Surrogate-model predictions

ML-estimated HSE06 gives a pair made of Bi on a lattice site and interstitial Co (Bi_Si–Coᵢ) in Si (silicon) (remark: shallow levels aren't counted) a (+/0) CTL above the VBM of 0.83 eV.

ML-estimated HSE06 predicts that a pair made of Sc incorporated on the Hf sublattice and interstitial Cu (Sc_Hf–Cuᵢ) in polar orthorhombic hafnium oxide [Pca2₁] (remark: shallow levels aren't counted) has a (2+/+) CTL above the VBM of 0.75 eV.

ML-HSE06 gives a pair made of S incorporated on the N sublattice and interstitial Fe (S_N–Feᵢ) in GaN (gallium nitride) (remark: shallow levels aren't counted) a (3+/2+) CTL above the VBM of 0.32 eV.

ML-HSE06 gives interstitial K next to interstitial Na in wurtzite BeO [P63mc] (remark: shallow levels aren't counted) a (0/2-) CTL above the VBM of 9.35 eV.

ML-predicted HSE06 predicts that a pair made of a N vacancy and interstitial Cl (V_N–Clᵢ) in AlN (aluminum nitride) (remark: shallow levels aren't counted) has a (2+/+) CTL above the VBM of 2.2 eV.